Formula; Method; Remark; Elastic modulus (E) [GPa]
amorphous Sr51Hf49 oxide; ML-r2SCAN+rVV10; a learned potential made the glass; 83
non-crystalline Se-In (26 at.% In, balance Se); ML-r2SCAN+rVV10; a learned potential made the glass; 24
non-crystalline Y-doped Ga₂O₃ (6 cation % Y); ML-r2SCAN+rVV10; a learned potential made the glass; 117
a-Co-Mg-Si (22 at.% Mg and 21 at.% Si, balance Co); ML-r2SCAN meta-GGA; "a learned potential made the glass; the modulus is about 15% above a fully relaxed glass's"; 128
amorphous Se56La44 oxide; ML-r2SCAN+rVV10; a learned potential made the glass; 48
a-Zr-Si-B (21 at.% Si and 12 at.% B, balance Zr); ML-r2SCAN meta-GGA; "a learned potential made the glass; the modulus is about 15% above a fully relaxed glass's"; 116
non-crystalline (Sc₀.₅₃Bi₀.₄₇)₂O₃; ML-r2SCAN+rVV10; a learned potential made the glass; 77
a-Y₇Ta₃ (ρ = 2.223 g/cm³); ML-r2SCAN+rVV10; a learned potential made the glass; 52
amorphous W77Mo14Ta9; ML-r2SCAN meta-GGA; "a learned potential made the glass; the modulus is about 15% above a fully relaxed glass's"; 215
non-crystalline silicon calcium aluminum oxide (Si₀.₅₆Ca₀.₂₇Al₀.₁₇O₁.₆₄₅); ML-r2SCAN+rVV10; a learned potential made the glass; 73
a-Ti-La (33 at.% La, balance Ti); ML-r2SCAN+rVV10; a learned potential made the glass; 45
non-crystalline indium tin magnesium oxide (In₀.₆₆Sn₀.₃Mg₀.₀₄O₁.₆₃); ML-r2SCAN+rVV10; a learned potential made the glass; 114